About these data: all values are estimated by a machine-learned model of the named method and are neither calculated nor measured. Some random noise has been added.

Entry for orthorhombic perovskite-type LaScO3(001) covered first with F at a dose of 7.5e14 cm^-2 and then with Rh(111) (remark: not checked against measurements): ML-r2SCAN impurity-modified work of separation = about 1.9 J/m2.
System: CuZn(110) deposited over N at a dose of 9.1e14 cm^-2 on GaN(10-10) (wurtzite structure) (remark: this method failed its lab check); functional: ML-r2SCAN+rVV10; impurity-modified work of separation: 1.2 J/m².
For the Cu(111)/YB6(111) (calcium hexaboride structure) junction incorporating 8.1e14 N atoms per square centimetre (remark: this method has passed no lab check, and failed one on pairs that react), we find the ML-r2SCAN+rVV10 relaxed separation work (lower of the values for leaving the impurity on the film or on the substrate) to be 1.54 J/m2.
Going by ML-r2SCAN, the work of adhesion (energy per area to part the interface into relaxed surfaces, leaving the impurity where the energy is lower) for the interface between In(101) and rhombohedral MoB2-type MoB2(10-14) containing Ti at a dose of 9.6e14 cm^-2 (remark: not checked against measurements) should be about 2.68 J/m².
For an overlayer of Sn(100) on Mo2N(100) (anti-anatase structure) with P at 1.20 monolayer coverage at the buried interface (remark: this method has passed no lab check, and failed one on pairs that react), the relaxed adhesion energy (work per area to split the interface, minimized over which surface keeps the impurity) expected from ML-r2SCAN+rVV10 is about 0.7 J/m².
The ML-r2SCAN+rVV10 prediction for the relaxed work of separation (cost per unit area of detaching the film, with the impurity on the more favourable face) of an interface holding 11.3 atoms/nm² of B between Ir(111) and rutile-type RuO2(101) (remark: this method has passed no lab check, and failed one on pairs that react) is about 4.0 J/m2.
The ML-r2SCAN+rVV10 functional places the relaxed work of separation for RuAl(110) deposited over N at a dose of 2.4e14 cm^-2 on CaF2(110) (fluorite structure) (remark: this method failed a lab check: a work of adhesion's change between two substrates) at 0.5 J/m2.
The ML-r2SCAN+rVV10 data give the relaxed separation work for V-ended aluminium diboride-type VB2(0001) covered first with C at an areal density of 8.6 nm^-2 and then with Tl(0001) (remark: this method has passed no lab check, and failed one on pairs that react) as about 1.33 J/m2.
Modelling Ir(111) on ilmenite-type ZnTiO3(0001) with S at 0.69 monolayer coverage trapped beneath the film (remark: this method failed a lab check: a work of adhesion's change between two substrates) with ML-r2SCAN+rVV10, one finds that the work of separation after relaxation is 0.4 J/m².
Note on an interface holding C at a dose of 7.1e14 cm^-2 between Ag(001) and MgF2(110) (rutile structure) (remark: not checked against measurements): relaxed separation work (lower of the values for leaving the impurity on the film or on the substrate) with ML-r2SCAN is 0.1 J/m².
When a film of Pb(001) on N-ended Ti3AlN(001) (antiperovskite structure) with a sheet density of 4.5e14 Cl atoms per cm² at the interface (remark: not checked against measurements) is treated with ML-r2SCAN, the relaxed work of separation is about 0.1 J/m².
The relaxed work of separation (cost per unit area of detaching the film, with the impurity on the more favourable face) obtained with ML-r2SCAN for Ti-ended Ti2AlN(0001) (211 MAX structure) coated with Nb(110), with H impurities at 6.5e14 cm⁻² at the boundary (remark: not checked against measurements) is 3.4 J/m2.
Question: For NiAl(110) in contact with ζ-Fe2N-type Mo2C(111) across an interface containing C impurities at 4.1e14 cm⁻² (remark: this method has passed no lab check, and failed one on pairs that react), what is the separation energy per unit area (after relaxation, impurity kept on the side that minimizes the energy) in ML-r2SCAN+rVV10? Answer: 3.1 J/m2.
The ML-r2SCAN prediction for the film-substrate work of separation (including relaxation, with the impurity remaining on the surface where it is more stable) of TiO2-ended cubic perovskite-type SrTiO3(001) coated with Co(0001), with 1.4e15 atoms/cm² of C at the boundary (remark: not checked against measurements) is 0.39 J/m2.
The ML-r2SCAN+rVV10 relaxed adhesion energy (work per area to split the interface, minimized over which surface keeps the impurity) for the Os(0001)-on-C54-type TiSi2(010) interface carrying 1/3 ML of Cr (remark: this method has passed no lab check, and failed one on pairs that react) is 5.2 J/m².
For the Pd(111)-on-polar orthorhombic hafnia-type ZrO2(210) interface carrying 9.5 atoms/nm² of S (remark: not checked against measurements), the ML-r2SCAN relaxed film-substrate work of separation is 0.2 J/m2.
